{"compound": "Mg7Mn3O10", "space_group": "P-6m2", "method": "ML-HSE06 hybrid DFT", "estimated Eg [eV]": 3.52}
{"compound": "ZnIn₄S₈", "space_group": "No. 216", "method": "ML-HSE06 hybrid DFT", "estimated Eg [eV]": 0.00}